Estimated by a model fitted to DFT

{"formula": "orthorhombic BaCu₂S₂ (100) deposited on 4H SiC (10-10)", "xc": "ML-r2SCAN+rVV10", "W_sep [J/m^2]": 2.51}
{"formula": "rhombohedral La₂GeI₂ (0001) deposited on hexagonal BeO (10-10)", "xc": "ML-r2SCAN+rVV10", "W_sep [J/m^2]": 0.28}
{"formula": "cubic Si (111) deposited on tetragonal Na₂HgO₂ (001)", "xc": "ML-r2SCAN+rVV10", "W_sep [J/m^2]": 1.82}
{"formula": "tetragonal Gd₂BiO₂ (001) deposited on rhombohedral MoB₂ (10-14)", "xc": "ML-r2SCAN+rVV10", "W_sep [J/m^2]": 2.62}
{"formula": "Re (0001)/LaPO₄ (010) interface", "xc": "ML-r2SCAN+rVV10", "remark": "this method failed a lab check: a work of adhesion's change between two substrates", "W_sep [J/m^2]": 0.64}
{"formula": "cubic Pt (100) deposited on cubic NdPt₂ (111)", "xc": "ML-r2SCAN+rVV10", "W_sep [J/m^2]": 4.62}
{"formula": "cubic Cu (100) deposited on cubic NiMnSb (100)", "xc": "ML-r2SCAN+rVV10", "W_sep [J/m^2]": 2.76}
{"formula": "monoclinic TiO (201) deposited on tetragonal Nb₅Se₄ (100)", "xc": "ML-r2SCAN+rVV10", "W_sep [J/m^2]": 1.08}
{"formula": "P42/mnm RuO2(100) on Fm-3m SrS(100)", "xc": "ML-r2SCAN+rVV10", "remark": "this method failed a lab check: work of separation", "W_sep [J/m^2]": 0.69}
{"formula": "Ccce AuSn4(010) on I4/mmm Ba2SnO4(001)", "xc": "ML-r2SCAN+rVV10", "remark": "this method failed a lab check: work of separation", "W_sep [J/m^2]": 0.59}
{"formula": "tetragonal ZrGeO₄ (112) deposited on orthorhombic Ba₂ZnAs₂ (010)", "xc": "ML-r2SCAN+rVV10", "W_sep [J/m^2]": 1.13}
{"formula": "Pm-3m NbIr3(100) on Pm-3m CsBr(110)", "xc": "ML-r2SCAN+rVV10", "remark": "this method failed a lab check: work of separation", "W_sep [J/m^2]": 0.71}